Properties predicted by machine learning for known or invented materials:

We ran ML-HSE06+SOC on Bi$_{3}$InSe$_{6}$ in R3m and found that its hole DOS effective mass is 0.6 m_0. When BaAg$_{2}$HgF$_{6}$ in Cmmm is calculated with ML-r2SCAN shifted to the HSE06 gap, the V$_{d}$ is 26. We ran ML-r2SCAN+rVV10 on ErYO$_{2}$(MoO$_{4}$) in P2$_{1}$/m (remark: 4f moments left out) and found that its magnetic moment is 0.00 μB/atom. We ran ML-r2SCAN with HSE06 band edges on O vacancy in Sb2O2(O2) in C2/m (remark: further charges may be stable) and found that its trap depth E$_{c}$ − E$_{t}$ (0/-1) is 0.7 eV. We ran ML-r2SCAN+rVV10 on La$_{4}$SnAs$_{2}$S in P2/m and found that its root-mean-square Fermi velocity is 4.4 ×10⁵ m/s. When Pa$_{2}$NHTe$_{2}$ in Ama2 is calculated with ML-r2SCAN, the intensity reflection coefficient at 650 nm is 34 %. When Mo$_{6}$SnBi in P$\bar{6}$m2 is calculated with ML-r2SCAN, the abs. cross section per particle volume (small sphere in water, 400–700 nm) is 8.1 μm²/μm³. We ran ML-r2SCAN on YF3 in P4/nmm and found that its ΔE(VB1–VB2) is 0.00 eV.